Surrogate-model predictions

fcc Cu(111) on a B2 ErMg(100) substrate by ML-estimated r²SCAN+rVV10 => work of separation 2.83 J/m²
tetragonal Co2B(110) on an orthorhombic BiF3(010) substrate by ML-estimated r²SCAN+rVV10 (remark: this method failed a lab check: work of separation) => work of separation 1.28 J/m²
Fm-3m YP(100) on I4/mcm TiSb2(110) by ML-estimated r²SCAN+rVV10 => work of separation 1.02 J/m²
cubic SrMg(100) on a cubic Ge(100) substrate by ML-estimated r²SCAN+rVV10 (remark: this method failed a lab check: work of separation) => work of separation 2.79 J/m²